Machine-learning estimates, not calculations

formula & theory & remark & result \\
\hline
cubic ThTe (110)/tetragonal Sm$_{2}$O$_{2}$Te (101) interface & ML-r²SCAN+rVV10 & this method failed a lab check: work of separation & work of interfacial separation 1.39 J/m^2 \\
AgMg(110) on BaF2(110) (fluorite structure) & ML-r²SCAN+rVV10 & this method failed a lab check: a work of adhesion's change between two substrates & work of separation (WoS) 0.7 J/m^2 \\
P4/nmm LaOCl(001) on F-43m CuI(100) & ML-r²SCAN+rVV10 & - & work of interfacial separation 0.39 J/m^2 \\
cubic GaAs (100)/rhombohedral Ca$_{2}$AsI (10$\bar{1}$4) interface & ML-r²SCAN+rVV10 & - & work of interfacial separation 0.71 J/m^2 \\
P43212 Y2Ge2O7(100) on Fd-3m ZnAl2S4(111) & ML-r²SCAN+rVV10 & - & work of interfacial separation 1.52 J/m^2 \\
cubic FeRh (110)/SnSe (100) (Pnma) interface & ML-r²SCAN+rVV10 & this method failed a lab check: work of separation & work of interfacial separation 1.59 J/m^2 \\
hexagonal Co (10$\bar{1}$0)/rhombohedral Sr$_{2}$NBr (10$\bar{1}$4) interface & ML-r²SCAN+rVV10 & this method failed a lab check: work of separation & work of interfacial separation 1.59 J/m^2 \\
tetragonal NiSi$_{3}$P$_{4}$ (101)/trigonal GeO$_{2}$ (10$\bar{1}$0) interface & ML-r²SCAN+rVV10 & - & work of interfacial separation 2.45 J/m^2 \\
orthorhombic ThSe$_{2}$ (101)/rhombohedral Th$_{3}$N$_{4}$ (0001) interface & ML-r²SCAN+rVV10 & - & work of interfacial separation 0.76 J/m^2 \\
rhombohedral CrI$_{3}$ (0001)/cubic C (111) interface & ML-r²SCAN+rVV10 & - & work of interfacial separation 0.81 J/m^2 \\
cubic TiIr$_{3}$ (110)/hexagonal CoSn (20$\bar{2}$1) interface & ML-r²SCAN+rVV10 & - & work of interfacial separation 3.55 J/m^2 \\
TaSi$_{2}$ (10$\bar{1}$1) covered by Cr (110) & ML-r²SCAN+rVV10 & this method has passed no lab check, and failed one on pairs that react & work of separation (WoS) 4.27 J/m^2 \\
cubic HfB$_{12}$ (100)/cubic ZrC (100) interface & ML-r²SCAN+rVV10 & - & work of interfacial separation 3.17 J/m^2 \\
cubic Al (100)/tetragonal Ta$_{5}$Si$_{3}$ (110) interface & ML-r²SCAN+rVV10 & - & work of interfacial separation 3.68 J/m^2 \\
tetragonal Ta$_{5}$Si$_{3}$ (110)/tetragonal ZrO$_{2}$ (100) interface & ML-r²SCAN+rVV10 & this method failed a lab check: work of separation & work of interfacial separation 2.44 J/m^2 \\
Im-3m Na(100) on Fm-3m GeTe(100) & ML-r²SCAN+rVV10 & this method failed a lab check: work of separation & work of interfacial separation 0.77 J/m^2 \\
hexagonal PbI$_{2}$ (0001) [4H polytype]/cubic KH (110) interface & ML-r²SCAN+rVV10 & - & work of interfacial separation 0.2 J/m^2 \\
Pb(001) on Ti2N(101) (anti-rutile structure) & ML-r²SCAN+rVV10 & this method has passed no lab check, and failed one on pairs that react & work of separation (WoS) 1.83 J/m^2 \\
trigonal AgScSe$_{2}$ (10$\bar{1}$2)/rhombohedral CaGa$_{2}$As$_{2}$ (10$\bar{1}$4) interface & ML-r²SCAN+rVV10 & - & work of interfacial separation 1.11 J/m^2 \\
Pnma PtSi(101) on Ibam Ba2ZnSb2(011) & ML-r²SCAN+rVV10 & this method failed a lab check: work of separation & work of interfacial separation 1.8 J/m^2 \\
monoclinic TaSb$_{2}$ (001)/rhombohedral BaTiF$_{6}$ (01$\bar{1}$2) interface & ML-r²SCAN+rVV10 & this method failed a lab check: work of separation & work of interfacial separation 0.96 J/m^2 \\
tetragonal VNi$_{3}$ (001)/tetragonal MgGeP$_{2}$ (101) interface & ML-r²SCAN+rVV10 & this method failed a lab check: work of separation & work of interfacial separation 2.78 J/m^2 \\
cubic AcH$_{2}$ (111)/orthorhombic Pt$_{3}$Ge$_{2}$ (001) interface & ML-r²SCAN+rVV10 & - & work of interfacial separation 1.89 J/m^2 \\
orthorhombic CrB (021)/tetragonal NbGa$_{3}$ (101) interface & ML-r²SCAN+rVV10 & - & work of interfacial separation 4.42 J/m^2 \\